Properties predicted by machine learning for known or invented materials:

Q: What does ML-r²SCAN+rVV10 with HSE06 band edges give for Li incorporated on the Mg sublattice (Li(Mg)) in ordered MgBr0.5Cl1.5 (R-3m, No. 166) (remark: further charges may be stable)?
A: The ε(1−/0) − E_v is 1.56 eV.

Q: What does ML-r²SCAN+rVV10 give for RbCo2Cl9 (P2/c, No. 13)?
A: The effective hole mass is 4.1 m0.